GaAl3Sb4 (space group P-43m), Si dopant on a Ga site, optimal growth conditions for forming the defect
functional: ML-r2SCAN+rVV10 with HSE06 band edges
remark: further charges may be stable
formation energy with Fermi level at valence band top (charge +1): 0.10 eV

dibarium trisilicate (space group P2_1), P dopant on a Si site, optimal growth conditions for forming the defect
functional: ML-r2SCAN with HSE06 band edges
remark: further charges may be stable
formation energy with Fermi level at valence band top (charge +1): -2.85 eV

TeSiAsP (space group I2_12_12_1), H interstitial defect, optimal growth conditions for forming the defect
functional: ML-r2SCAN+rVV10 with HSE06 band edges
remark: further charges may be stable
formation energy with Fermi level at valence band top (charge +1): 0.95 eV

CaGeO3 (space group Pnma), N on O's site, in the growth that favours it most
functional: ML-r2SCAN with HSE06 band edges
remark: further charges may be stable
formation energy with Fermi level at valence band top (charge +1): 1.82 eV

PKU-5 (Al4B6O15), interstitial H, in the growth that favours it most
functional: ML-r2SCAN with HSE06 band edges
remark: further charges may be stable
formation energy with Fermi level at valence band top (charge +1): -1.89 eV

HgCd3Te4 (space group P-43m), F dopant on a Te site, optimal growth conditions for forming the defect
functional: ML-r2SCAN+rVV10 with HSE06 band edges
remark: further charges may be stable
formation energy with Fermi level at valence band top (charge +1): 0.74 eV

BaZrO3 (space group R-3c), K on Ba's site, in the growth that favours it most
functional: ML-r2SCAN with HSE06 band edges
remark: further charges may be stable
formation energy with Fermi level at valence band top (charge +1): 1.09 eV

calcium magnesium metasilicate (space group C2/c), Al dopant on a Si site, optimal growth conditions for forming the defect
functional: ML-r2SCAN with HSE06 band edges
remark: further charges may be stable
formation energy with Fermi level at valence band top (charge +1): 1.93 eV

Ag2BeSiS4 (space group Pmn2_1), Zn dopant on a Be site, optimal growth conditions for forming the defect
functional: ML-r2SCAN with HSE06 band edges
remark: further charges may be stable
formation energy with Fermi level at valence band top (charge +1): 0.34 eV

CdIn4As4S (space group R3m), Tm dopant on a Cd site, optimal growth conditions for forming the defect
functional: ML-r2SCAN+rVV10 with HSE06 band edges
remark: further charges may be stable
formation energy with Fermi level at valence band top (charge +1): 0.79 eV

YZnPO (space group P4/nmm), O on P's site, in the growth that favours it most
functional: ML-r2SCAN with HSE06 band edges
remark: further charges may be stable
formation energy with Fermi level at valence band top (charge +1): 1.30 eV

Cu2CdGeTeS3 (space group P2_1), In dopant on a Cu site, optimal growth conditions for forming the defect
functional: ML-r2SCAN+rVV10 with HSE06 band edges
remark: further charges may be stable
formation energy with Fermi level at valence band top (charge +1): 0.98 eV

MgGa4P4Se (space group R3m), missing Ga atom, optimal growth conditions for forming the defect
functional: ML-r2SCAN with HSE06 band edges
remark: further charges may be stable
formation energy with Fermi level at valence band top (charge +1): 2.54 eV

digallium pentatelluride (space group Cmc2_1), Ho dopant on a Te site, optimal growth conditions for forming the defect
functional: ML-r2SCAN+rVV10 with HSE06 band edges
remark: further charges may be stable
formation energy with Fermi level at valence band top (charge +1): 1.45 eV

scandium tantalate (space group C2/m), Cl dopant on an O site, optimal growth conditions for forming the defect
functional: ML-r2SCAN with HSE06 band edges
remark: further charges may be stable
formation energy with Fermi level at valence band top (charge +1): -2.59 eV

bismuth sulfide (space group Pnma), Mg dopant on a S site, optimal growth conditions for forming the defect
functional: ML-r2SCAN+rVV10 with HSE06 band edges
remark: further charges may be stable
formation energy with Fermi level at valence band top (charge +1): 0.63 eV

CuAlGeS4 (space group I-4), H interstitial defect, optimal growth conditions for forming the defect
functional: ML-r2SCAN with HSE06 band edges
remark: further charges may be stable
formation energy with Fermi level at valence band top (charge +1): 0.28 eV

Al5C3N (space group P6_3/mmc), P dopant on a N site, optimal growth conditions for forming the defect
functional: ML-r2SCAN with HSE06 band edges
remark: further charges may be stable
formation energy with Fermi level at valence band top (charge +1): 1.77 eV

scandium(III) selenide (space group C2/m), S dopant on a Se site, optimal growth conditions for forming the defect
functional: ML-r2SCAN with HSE06 band edges
remark: further charges may be stable
formation energy with Fermi level at valence band top (charge +1): 0.71 eV

Mg15SiSnSe7O12 (space group C2/c), interstitial Se, in the growth that favours it most
functional: ML-r2SCAN with HSE06 band edges
remark: further charges may be stable
formation energy with Fermi level at valence band top (charge +1): 3.19 eV

CuGa3As2Se2 (space group P-4m2), interstitial H, in the growth that favours it most
functional: ML-r2SCAN with HSE06 band edges
remark: further charges may be stable
formation energy with Fermi level at valence band top (charge +1): 1.33 eV

CaAl2O(BO3)2 (space group R-3c), H interstitial defect, optimal growth conditions for forming the defect
functional: ML-r2SCAN with HSE06 band edges
remark: further charges may be stable
formation energy with Fermi level at valence band top (charge +1): -1.85 eV

Rb4ThMo4O16 (space group C2/c), Nb dopant on a Th site, optimal growth conditions for forming the defect
functional: ML-r2SCAN with HSE06 band edges
remark: further charges may be stable
formation energy with Fermi level at valence band top (charge +1): -1.46 eV

NaSm3SiS7 (space group P63), interstitial H, in the growth that favours it most
functional: ML-r2SCAN+rVV10 with HSE06 band edges
remark: further charges may be stable
formation energy with Fermi level at valence band top (charge +1): 0.09 eV